{"formula": "orthorhombic TaRhBa4O8", "sg": "Cmmm", "xc": "ML-r²SCAN", "remark": "without LO-TO splitting", "highest Γ-point phonon frequency [cm⁻¹]": 775}